These notes report only estimates from a machine-learned model of what the named methods would give, not calculations or measurements. Some random noise has been added.

In the case of the Au(111)/RuO₂(110) junction incorporating 4.3 atoms of oxygen per square nanometre (remark: not checked against measurements), the film-substrate work of separation (including relaxation, with the impurity remaining on the surface where it is more stable) from surrogate r2SCAN is 0.56 J/m2.
Note that the surrogate r2SCAN relaxed separation work for Bi(0001)/GaN(101̄0) with 9.1 fluorine atoms per square nanometre between film and substrate (remark: not checked against measurements) is 0.66 J/m2.
In this work, the interfacial work of separation (both surfaces relaxed, impurity retained by the one that binds it more strongly) for the Zn(0001)/β-gallia-type Ga₂O₃(100) interface with boron at an areal density of 10.4 nm^-2 (remark: this method failed a lab check: a work of adhesion's change between two substrates) at the surrogate r2SCAN+rVV10 level is about 0.7 J/m2.
With surrogate r2SCAN, the impurity-modified work of separation for TiC(001) coated with Pt₃Sn(111), with 2.9e14 boron atoms per square centimetre at the boundary (remark: not checked against measurements) is 2.5 J/m2.
As for Fe(110) on HfC(001) with hydrogen at 1/4 monolayer coverage between them (remark: this method has passed no lab check, and failed one on pairs that react), the relaxed work of separation (cost per unit area of detaching the film, with the impurity on the more favourable face) with surrogate r2SCAN+rVV10 comes out at 2.78 J/m2.
The surrogate r2SCAN number for the separation energy per unit area (after relaxation, impurity kept on the side that minimizes the energy) of the TiN(001)-on-TiO2-terminated SrTiO₃(001) interface carrying 2.6 atoms of chlorine per square nanometre (remark: not checked against measurements) is about 0.32 J/m2.
The table lists the surrogate r2SCAN+rVV10 relaxed adhesion energy (work per area to split the interface, minimized over which surface keeps the impurity) for Fe(110) on WO₃(001) with 9.2 atoms/nm² of boron where the two meet (remark: this method failed a lab check: a work of adhesion's change between two substrates) as about 1.07 J/m2.
Within the surrogate r2SCAN approximation, the relaxed film-substrate work of separation for an overlayer of Os(0001) on ε-TaN-type TaN(101̄1) with 9.0 oxygen atoms per square nanometre at the buried interface (remark: not checked against measurements) takes the value about 0.55 J/m2.
Here the relaxed work of separation (impurity left on the energetically preferred surface) for Tl(0001) on MoB₂(011̄2) with fluorine at an areal density of 4.6 nm^-2 between them (remark: not checked against measurements) is given by surrogate r2SCAN as 0.8 J/m2.
This section concerns Au(111) on PdCoO₂(011̄2) with 7.0 hydrogen atoms per square nanometre between them (remark: this method has passed no lab check, and failed one on pairs that react), whose relaxed separation work (lower of the values for leaving the impurity on the film or on the substrate) in surrogate r2SCAN+rVV10 is 1.2 J/m2.
At the surrogate r2SCAN level, the relaxed separation energy per unit area for W(110)/ZrC(001) with 1 ML of zirconium between film and substrate (remark: not checked against measurements) is about 2.6 J/m2.
Evaluating the work of separation (relaxed, with the impurity staying on whichever surface gives the lower energy) for the Co(0001)-on-LiF(001) interface carrying chromium at a dose of 7.9e14 cm^-2 (remark: not checked against measurements) with surrogate r2SCAN gives 0.9 J/m2.
Next is an overlayer of RuAl(110) on YB₂(101̄1) with hydrogen at 0.81 monolayer coverage at the buried interface (remark: this method has passed no lab check, and failed one on pairs that react), where surrogate r2SCAN+rVV10 puts the film-substrate work of separation (including relaxation, with the impurity remaining on the surface where it is more stable) at 1.9 J/m2.
